Estimates, from a fitted model

# ML-estimated melting point T_m [K]; ML-estimated Debye temperature [K]; ML-estimated Vickers hardness [HV]; ML-estimated formation enthalpy [eV/at.]
Pb₂SeO₅ = 1200 203 186 -1.12
ordered K₀.₅Cs₀.₅Cl = 920 176 15.1 -2.28
Cs₃Cu₂Ag₃Sb₂F₂₀ = 800 202 208 -2.27
KC₂ = 1000 236 148 0.05
O₃Br (Fdd2, orthorhombic) = 320 207 174 0.03
Bi2S2F3 = 840 206 138 -1.49
YHg₃Se₂Br₅ = 730 122 63 -1.01
LaOs₄Bi₁₂ = 1100 168 241 -0.02
K₃NdF₆ = 1300 283 115 -3.54
Co₀.₉₁Mo₀.₀₉ = 1500 438 393 0.01
Si₀.₈₄Ge₀.₁₆ = 1500 547 957 -0.06
MgZnIn₂O₅ = 2000 443 752 -2.13
P₂Mo₃OS = 1600 367 846 -0.90
CrSi2TeO8 = 1400 468 886 -2.31
Cu3C = 1200 351 593 0.35
LuTiO₃ (Pmma, orthorhombic) = 2400 433 1233 -3.54
LiSb (Pm3̄m, cubic) = 810 212 110 -0.45
Sr3GaS4Cl = 1600 274 272 -2.09
Cu₄OF₆ = 1100 350 313 -1.65
Li₈TiO₆ = 1400 777 478 -2.39
Ta₂Se₅ = 1400 187 255 -0.78
Ba2Mg(YO2)6 = 2200 462 859 -3.67
LuNi = 1500 231 327 -0.44
AsBr₃O = 330 133 96 -0.61